Within ML-HSE06, LuInAl2O6 in P21/m is found to have a static dielectric constant of 16.7.